Machine-learning estimates, not calculations

ZrB₂(101̄1) on top of NdPt₂(110); estimated r²SCAN+rVV10; ideal work of separation 3.36 J/m2
Ca(001)/InTaO₄(1̄11) (wolframite type) interface; estimated r²SCAN+rVV10 (remark: this method failed a lab check: a work of adhesion's change between two substrates); ideal work of separation 2.65 J/m2
Nb(111) on top of GaAs(110); estimated r²SCAN+rVV10 (remark: this method failed a lab check: work of separation); ideal work of separation 3.09 J/m2
SrSn(010) on top of Pd₇Se₄(010); estimated r²SCAN+rVV10; ideal work of separation 1.92 J/m2
C2/c Ta6S(001) on Pm-3m RbCaF3(110); estimated r²SCAN+rVV10 (remark: this method failed a lab check: work of separation); ideal work of separation 1.05 J/m2
ScTe(101̄3) on top of Li₂CeP₂(0001); estimated r²SCAN+rVV10 (remark: this method failed a lab check: work of separation); ideal work of separation 1.22 J/m2
ZrMo₂O₈(001) on top of Ge(110); estimated r²SCAN+rVV10; ideal work of separation 0.93 J/m2
NiB(111) on top of MgAg(100); estimated r²SCAN+rVV10; ideal work of separation 2.46 J/m2
P4/mmm CoPt(001) on Fm-3m DyH2(111); estimated r²SCAN+rVV10; ideal work of separation 2.94 J/m2
TbMg(110) on top of Ni₃Ge(100); estimated r²SCAN+rVV10; ideal work of separation 3.75 J/m2
HfRu(110) on top of PtSn₂(110); estimated r²SCAN+rVV10; ideal work of separation 3.39 J/m2
V(100) on top of YSi(111); estimated r²SCAN+rVV10; ideal work of separation 3.05 J/m2
NaCl(110) on top of orthorhombic SrZrO₃(001); estimated r²SCAN+rVV10; ideal work of separation 1.09 J/m2
In(110) on top of Zr₅Si₃(101̄0); estimated r²SCAN+rVV10; ideal work of separation 2.72 J/m2
TiSi₂(001) [Fddd] on top of Mn₂Au(110); estimated r²SCAN+rVV10; ideal work of separation 3.38 J/m2
RuAl(100) on top of Ta₄N₅(100); estimated r²SCAN+rVV10; ideal work of separation 4.69 J/m2